Estimated by a model fitted to DFT

1. α-quartz SiO2 (space group P3221), complex of Mg on the Si site and interstitial O: ML-estimated HSE06 (remark: shallow levels aren't counted) transition level above valence band (0/-1) 2.66 eV
2. alpha-Al2O3 (space group R-3c), Be_Al-Cl_O complex: surrogate HSE06 binding energy (positive if they attract) (between neutral defects) 8.47 eV
3. monoclinic HfO2, +1 state of In(i): surrogate HSE06 rate-limiting migration barrier 2.25 eV